Surrogate-model predictions

Task: estimate the ML-HSE06 result for a nearest-neighbor pair of a Be atom at an interstitial site and Zn on the La site in hexagonal La2O3 (remark: shallow levels aren't counted).
Answer: transition level for +2/+1 relative to the VBM 0.57 eV